compound; space group; functional; result
Ho2Zr2Ti3Al5Ru; Pmm2; ML-DFT-r2SCAN; interband imaginary permittivity ε″ at 0.75 eV 45.0
Ba5Cr5O14; P-3m1; ML-DFT-HSE06; magnetization 0.003 T
Co4CuZr5; P4/mmm; ML-DFT-r2SCAN; atomisation energy per atom 5.46 eV atom⁻¹
ZnPd3O4; Pmna; ML-r2SCAN+U; average volume per atom 12.0 Å³ per atom